Machine-learning estimates, not calculations

YH₂(110) [Fm3̄m]/Sc₂Se₃(001) [Fddd] stack | ML-r2SCAN+rVV10 (remark: this method failed a lab check: work of separation) | interface separation energy: 1.34 J m⁻²
Ru₂Si(010) [Pnma]/TaRuSb(110) [F4̄3m] stack | ML-r2SCAN+rVV10 (remark: this method failed a lab check: work of separation) | interface separation energy: 4.22 J m⁻²
Pnnm PtO2(010) on I4/mmm Cs2HgO2(001) | ML-r2SCAN+rVV10 | interface separation energy: 0.64 J m⁻²
CaSnF₆(011̄2) [R3̄]/Zn₂SnO₄(101) [Imma] [spinel (111)] stack | ML-r2SCAN+rVV10 | interface separation energy: 0.64 J m⁻²
interface between Pt(111) and B-terminated W₂B(001) (CuAl2 type) | ML-r2SCAN+rVV10 (remark: this method has passed no lab check, and failed one on pairs that react) | work of interfacial separation per unit area: 4.5 J m⁻²
MoO₂(101̄) [P2₁/c]/IrF₃(011̄2) [R3̄c] stack | ML-r2SCAN+rVV10 (remark: this method failed a lab check: work of separation) | interface separation energy: 1.96 J m⁻²
AlInN₂(100) [Pmc2₁] [wurtzite (11-20)]/HfO₂(001) [P4₂/nmc] stack | ML-r2SCAN+rVV10 | interface separation energy: 2.11 J m⁻²
Pt₃Si(111̄) [C2/m]/Ti₂AlN(0001) [P6₃/mmc] stack | ML-r2SCAN+rVV10 | interface separation energy: 5.32 J m⁻²
CuS(0001) [P6₃/mmc]/RbTmO₂(0001) [R3̄m] stack | ML-r2SCAN+rVV10 (remark: this method failed a lab check: work of separation) | interface separation energy: 0.64 J m⁻²
B₁₃C₂(011̄2) [R3̄m]/Hf₅Te₄(110) [I4/m] stack | ML-r2SCAN+rVV10 | interface separation energy: 2.08 J m⁻²
Ta₄AlC₃(0001) [P6₃/mmc]/Si(100) [Fd3̄m] stack | ML-r2SCAN+rVV10 (remark: this method failed a lab check: work of separation) | interface separation energy: 3.86 J m⁻²
ScAl₃(110) [Pm3̄m]/BaTiO₃(010) [Amm2] stack | ML-r2SCAN+rVV10 (remark: this method failed a lab check: work of separation) | interface separation energy: 1.9 J m⁻²
Tb₂O₂Te(102) [I4/mmm]/Li₂PdO₂(001) [Immm] stack | ML-r2SCAN+rVV10 | interface separation energy: 1.18 J m⁻²
Fm-3m VN(100) on Fd-3m ScNi2(110) | ML-r2SCAN+rVV10 | interface separation energy: 2.85 J m⁻²
Ta₂N(101̄0) [P3̄1m]/Nb₂C(100) [Pnma] stack | ML-r2SCAN+rVV10 | interface separation energy: 3.89 J m⁻²
BaSnO₃(100) [Pm3̄m]/InGaAs₂(100) [P4̄m2] [zincblende (110)] stack | ML-r2SCAN+rVV10 | interface separation energy: 1.05 J m⁻²
ZrGe₂(010) [Cmcm]/Ti₃InN(100) [Pm3̄m] stack | ML-r2SCAN+rVV10 | interface separation energy: 3.32 J m⁻²
PtTe₂(0001) [P3̄m1]/CuRhO₂(101̄4) [R3̄m] stack | ML-r2SCAN+rVV10 (remark: this method failed a lab check: work of separation) | interface separation energy: 0.85 J m⁻²
LiTl(110) [Pm3̄m]/TaAs₂(201̄) [C2/m] stack | ML-r2SCAN+rVV10 | interface separation energy: 1.51 J m⁻²
I-42d CuInS2(101) on R-3m B6P(01-12) | ML-r2SCAN+rVV10 | interface separation energy: 2.17 J m⁻²
TiAl₃(001) [I4/mmm]/BaSe₃(001) [P4̄2₁m] stack | ML-r2SCAN+rVV10 (remark: this method failed a lab check: work of separation) | interface separation energy: 2.19 J m⁻²
Fm-3m Ir(110) on Pm-3m NbIr3(100) | ML-r2SCAN+rVV10 | interface separation energy: 5.94 J m⁻²
SrPd₂(111) [Fd3̄m]/ZnS(110) [F4̄3m] stack | ML-r2SCAN+rVV10 (remark: this method failed a lab check: work of separation) | interface separation energy: 1.14 J m⁻²
Zr₃Te(110) [I4̄]/Sr₃Ti₂O₇(001) [I4/mmm] stack | ML-r2SCAN+rVV10 (remark: this method failed a lab check: work of separation) | interface separation energy: 2.1 J m⁻²
Ni₃C(011̄2) [R3̄c]/WP₂(010) [Cmc2₁] stack | ML-r2SCAN+rVV10 | interface separation energy: 3.28 J m⁻²
NiSi₂(110) [Fm3̄m]/Mo(100) [Im3̄m] stack | ML-r2SCAN+rVV10 | interface separation energy: 4.32 J m⁻²
HoS(100) [Fm3̄m]/ZrSiS(001) [P4/nmm] stack | ML-r2SCAN+rVV10 | interface separation energy: 1.02 J m⁻²
I4/mmm Bi2O2Se(112) on P4/mmm K2PtCl4(201) | ML-r2SCAN+rVV10 | interface separation energy: 0.38 J m⁻²
Fm-3m Ag(110) on P4/nmm AgLaOS(102) | ML-r2SCAN+rVV10 (remark: this method failed a lab check: work of separation) | interface separation energy: 1.22 J m⁻²
LaNi₂(111) [Fd3̄m]/BaS(100) [Fm3̄m] stack | ML-r2SCAN+rVV10 (remark: this method failed a lab check: work of separation) | interface separation energy: 0.96 J m⁻²
BaNb₂O₆(010) [C222₁]/TiPtSn(110) [F4̄3m] stack | ML-r2SCAN+rVV10 | interface separation energy: 1.51 J m⁻²
KNdS₂(101̄1) [R3̄m]/MgCl₂(0001) [P3̄m1] stack | ML-r2SCAN+rVV10 | interface separation energy: 0.17 J m⁻²